Rough figures, taken from calculations and perturbed at random

approximate HSE06 run on zinc-blende SiC, nearest-neighbor pair of O in place of one C atom and an O atom occupying a C site finished: +4/+2 transition level relative to the CBM (downward) = 1.85 eV
approximate HSE06 run on sapphire (Al2O3), single La atom replacing Al next to Zn occupying one Al site finished: 0/-1 transition level relative to the CBM (downward) = 6.06 eV